formula & space group & theory & mean electron effective mass [m_e] \\
\hline
monoclinic TiNiO2F2 & #14 & ML-DFT (r2SCAN) & 6 \\
Ag2PtBr4 & I4/mmm & ML-r2SCAN+rVV10 & 0.5 \\
cubic BiCs2RbTe3 & #198 & ML-r2SCAN+rVV10 & 3 \\
trigonal Nb2Ba4O9 & #165 & ML-DFT (r2SCAN) & 1.9 \\
Sr2MgZrS5 & Cmc21 & ML-DFT (r2SCAN) & 0.7 \\
orthorhombic In5Al35As8P32 & #36 & ML-r2SCAN+rVV10 & 0.5 \\
Li2CuWO5 & Pnnm & ML-r2SCAN+U & 6 \\
monoclinic Mn7Np3P3O12F21 & #15 & ML-r2SCAN+U+rVV10 & 30 \\
triclinic RhS2O6F2 & #2 & ML-r2SCAN+rVV10 & 11 \\
orthorhombic ZnZrTeO6 & #17 & ML-DFT (r2SCAN) & 0.5 \\
CsCu2As2F15 & Pbcn & ML-r2SCAN+U & 22 \\
Sn3O2F2 & Cmc21 & ML-DFT (r2SCAN) & 0.7 \\